{"compound": "Ir2Ga2ZnLa2Ca", "space_group": "P4mm, no. 99", "method": "ML-r²SCAN", "shear elastic modulus [GPa]": 26}
{"compound": "(121) AsTeO4Br surface", "space_group": "Pnma, no. 62", "method": "ML-r²SCAN+rVV10", "ionization potential (IP) [eV]": 7.3}